ML-r2SCAN meta-GGA predicts that Rh₅AlIn₂ [Pbam] has an estimated band gap of 0.00 eV. ML-r2SCAN+rVV10 gives TlKCS₃ [Cc] an estimated band gap of 2.29 eV. ML-r2SCAN meta-GGA gives BaC₆F [P6₃/mmc] an estimated band gap of 0.00 eV. ML-r2SCAN meta-GGA predicts that V₂Hf₂Ge₂N [I4/mmm] has an estimated band gap of 0.00 eV.